Estimated by a model fitted to DFT

| Compound | Functional | Remark | Work of separation [J/m²] |
|---|---|---|---|
| Cmc21 WP2(010) on I4/m CsAgO(100) | ML-r2SCAN+rVV10 | this method failed a lab check: work of separation | 1.03 |
| Pnnm Zr2Se(110) on P63/mmc PdTe(0001) | ML-r2SCAN+rVV10 | - | 3.17 |
| Fm-3m ScSb(100) on P-62m TaN(10-11) | ML-r2SCAN+rVV10 | - | 1.8 |
| orthorhombic Ir₂Si(010) deposited on cubic ScRh₃(100) | ML-r2SCAN+rVV10 | - | 4.54 |
| cubic LaH₂(110) deposited on tetragonal SrWO₄(001) | ML-r2SCAN+rVV10 | this method failed a lab check: work of separation | 0.96 |
| rhombohedral Sr₂NI(10-14) deposited on tetragonal Sm₂O₂Te(103) | ML-r2SCAN+rVV10 | - | 0.92 |
| cubic ThGe(100) deposited on hexagonal LaCu₂(10-11) | ML-r2SCAN+rVV10 | - | 1.9 |
| hexagonal SrAgP(0001) deposited on cubic AlP(111)A | ML-r2SCAN+rVV10 | - | 1.22 |
| monoclinic ScTaO₄(110) deposited on SiO₂(001) (P4₁2₁2) | ML-r2SCAN+rVV10 | - | 2.16 |
| cubic PdCu₃(100) deposited on hexagonal Ta₄AlC₃(0001) | ML-r2SCAN+rVV10 | - | 4.53 |
| Im-3m Mo(110) on P-3m1 CaMg2Sb2(0001) | ML-r2SCAN+rVV10 | this method failed a lab check: work of separation | 1.84 |
| hexagonal ZrNi₃(10-10) deposited on cubic V(100) | ML-r2SCAN+rVV10 | - | 4.59 |
| cubic ZrW₂(110) deposited on TiO₂(101) (I4₁/amd) | ML-r2SCAN+rVV10 | this method failed a lab check: work of separation | 2.33 |
| tetragonal Sn(100) deposited on monoclinic Pt₃Si(10-1) | ML-r2SCAN+rVV10 | - | 2.12 |
| cubic Ge(100) deposited on tetragonal MnO₂(100) | ML-r2SCAN+rVV10 | - | 1.75 |
| Pm-3m ScAl3(111) on P42/mnm SnO2(101) | ML-r2SCAN+rVV10 | this method failed a lab check: work of separation | 4.19 |